Predictions of a model fitted to DFT for real and hypothetical materials (not calculations)

[ML-HSE06+SOC] Si0.59375Ge0.40625/Si0.6875Ge0.3125 on Si0.75Ge0.25(001) (remark: this method failed a lab check): hole barrier from the first layer into the second = 0.10 eV
[ML-r2SCAN] PtRhB (Fdd2, No. 43): energy of formation = -0.33 eV per atom